A fitted model's guesses for known or invented materials

With ML-r2SCAN, we obtain for the Cu(Y) alloy at 850 K a free energy of grain boundary segregation of -1.4 eV. Calculations on Zn in Al at 550 K with ML-r2SCAN yield a free energy of grain boundary segregation of -0.2 eV.